Surrogate-model predictions

Within surrogate HSE06, Cu at an interstitial site immediately neighbouring an extra O atom between lattice sites in m-HfO2 (remark: shallow levels aren't counted) is found to have a thermodynamic 0/-1 level above the valence band of 2.96 eV.